Output of a DFT surrogate for possibly hypothetical materials:

When CuSbAs<sub>2</sub> (P-4m2) is calculated with ML-r²SCAN+rVV10, the R(650 nm) is 43.2 %.